{"compound": "monolayer PdS2 on VN(100)", "method": "ML-r²SCAN+rVV10", "ideal work of separation (unrelaxed) [J m⁻²]": 0.81}